| Formula | Space group | Case | Functional | Remark | Result |
|---|---|---|---|---|---|
| SrZrSn2P4Ru6 | C2/m | neutral Sr vacancy, Sr-rich | ML-r2SCAN | - | formation energy 3.3 eV |
| SrTiC2O6 | R-3 | - | ML-r2SCAN+U and HSE06 | - | electronic permittivity 3.0 |
| Bi3FeO6 | Ia-3 | Bi migration by the interstitial mechanism, charge: 3, path: the easiest | ML-r2SCAN on a learned potential's paths | - | migration barrier 0.7 eV |
| largely disordered Nb3Mg on an a-ZrO2 substrate, with 7 interfacial O atoms per nm² | - | - | ML-r2SCAN | a learned potential made the glass; this method failed a lab check | effective work function 3.6 eV |
| Sr0.5Ca0.5Zr0.75Hf0.25O3/BaTiO3, strained to KSbO3 (001) | - | - | an ML model of a dielectric-dependent hybrid+SOC | this method failed a lab check | electron barrier from the first layer into the second -2.1 eV |
| NiNb2Y3S6 | C2/m | - | ML-HSE06 | - | estimated band gap 0.0 eV |
| monoclinic ZrS3(001) with a hexagonal Co(10-10) overlayer | - | - | ML-r2SCAN+rVV10 with HSE06 band edges | this method failed a lab check | electron barrier 0.2 eV |
| Ti3Nb on an a-ZrO2 substrate | - | - | ML-r2SCAN | a learned potential made the glass; this method failed a lab check | effective work function 3.8 eV |
| W7Ta | R-3m | - | ML-r2SCAN | - | plasma frequency 6.3 eV |
| ReSc2B6 (010) surface | Pbam | - | ML-r2SCAN | - | work function 4.3 eV |
| Ag(110)–single-layer GaS interface | - | - | ML-r2SCAN+rVV10 | - | unrelaxed work of separation 0.5 J/m² |
| Pnma CaTiO3(010) on I-42d ZnGeP2(100) | - | - | ML-r2SCAN+rVV10 with HSE06 band edges | - | valence offset (film less substrate) -2.4 eV |
| amorphous Ta37Sc33Si22Ti8 oxynitride with 13% N | - | - | an ML model of a learned potential | - | density 5.1 g/cm³ |
| trigonal CaSb2O6(10-12)/cubic GaAs(111)A heterointerface, lattice match 2 | - | - | ML-r2SCAN+rVV10 with HSE06 band edges | - | valence offset (film less substrate) -3.8 eV |
| V2InO5 | Pmmn | - | ML-PBEsol+U | - | static dielectric constant 17 |
| Zr3GeNb4O12N4 | P1 | - | ML-HSE06 | - | static dielectric constant 25 |
| Ag4MgCa5 (001) surface | P4/mmm | - | ML-RPBE | - | adsorption energy of S by RPBE -2.8 eV |
| PdAs2F8 | C2/m | - | ML-r2SCAN+rVV10 | - | hole mass 7 m_e |
| Sr3BaF8 | Pm-3m | K incorporated on the Ba sublattice (KBa), in the growth that favours it most | ML-r2SCAN with HSE06 band edges | further charges may be stable | formation energy with Fermi level in mid gap -1.6 eV |
| B5F9 | I4mm | (112) surface | ML-r2SCAN | - | surface energy 0.1 J/m² |
| In2MoO4(TeO3)2 | P21/c | N on O's site | ML-HSE06 | further charges may be stable | transition level above valence band (0/-1) 1.4 eV |
| Pd | Fm-3m | dilute limit of P doping | ML-r2SCAN | - | heat of solution from its element -0.9 eV |
| film of a-Si0.8Ta0.2O1.53N0.38 on single-layer MoTe2 | - | - | ML-r2SCAN with hybrid band edges | a learned potential made the glass; this method failed a lab check | electron barrier 1.3 eV |
| Si2O3Br2 (001) surface | C2/m | - | ML-r2SCAN+rVV10 | - | ionization energy 7.4 eV |